{"compound": "BiInP2O8", "space_group": "No. 6", "system": "(001) face", "method": "ML-r2SCAN", "IP [eV]": 6.70}
{"compound": "HfNi2Ga contact to diamond(001)", "method": "ML-r²SCAN with HSE06 band edges", "remark": "this method failed a lab check", "barrier height Φ_Bn [eV]": 4.23}
{"compound": "monolayer SnS on Sb(01-12)", "method": "ML-r²SCAN+rVV10", "rigid work of separation [J/m2]": 0.43}
{"compound": "Hf10H12Cl2CuN4O2", "space_group": "No. 2", "system": "V_Cl^0 center, Cl-rich", "method": "ML-r²SCAN+rVV10", "E_form [eV]": 2.85}
{"compound": "Pt2PdNi3O9", "space_group": "No. 143", "method": "ML-HSE06", "high-frequency dielectric constant": 7.43}
{"compound": "InTaSe2", "space_group": "P-6m2", "method": "ML-r2SCAN", "remark": "without LO-TO splitting", "ω_max(Γ) [1/cm]": 270}
{"compound": "PdLa6Se2SO14", "space_group": "No. 15", "method": "ML-r2SCAN", "predicted VBM–CBM gap [eV]": 2.09}
{"compound": "hexagonal Re(0001)/B1 HoS(100) interface, lattice match 2", "method": "ML-r²SCAN+rVV10", "remark": "this method failed a lab check", "work of separation (WoS) [J/m2]": 2.24}
{"compound": "orthorhombic Nb3B4(001)/B2 ThTe(110) interface", "method": "ML-r²SCAN+rVV10", "remark": "this method failed a lab check", "work of separation (WoS) [J/m2]": 2.69}
{"compound": "BaTe", "space_group": "No. 225", "system": "I_Te center", "method": "ML-HSE06", "remark": "further charges may be stable", "(1+/0) thermodynamic transition level above the valence band edge [eV]": 2.29}
{"compound": "FeHfSi3", "space_group": "No. 32", "method": "ML-r2SCAN", "modulus of rigidity (G) [GPa]": 105}
{"compound": "Al5Mg2Ba2LiN8", "space_group": "No. 10", "method": "ML-r2SCAN", "heat of formation [eV atom⁻¹]": -1.22}
{"compound": "CuMgMnO4", "space_group": "C2/m", "method": "ML-r²SCAN+U", "total (electronic + ionic) dielectric constant": 13.2}
{"compound": "Cs2SeO3", "space_group": "P1", "method": "ML-r2SCAN", "high-frequency dielectric constant": 2.69}
{"compound": "ScPdSb", "space_group": "F-43m", "system": "Se on Sb's site", "method": "ML-HSE06", "remark": "further charges may be stable", "(1+/0) thermodynamic transition level above the valence band edge [eV]": 0.38}
{"compound": "MgCu3F8", "space_group": "No. 221", "method": "ML-r2SCAN", "electron band mass [m0]": 7.7}